# Estimates from a network trained on simulations for known or invented materials (not first-principles results)

crystal	symmetry	functional	index of refraction
Al₄SnO₇	Pmn2₁	ML-HSE06	1.72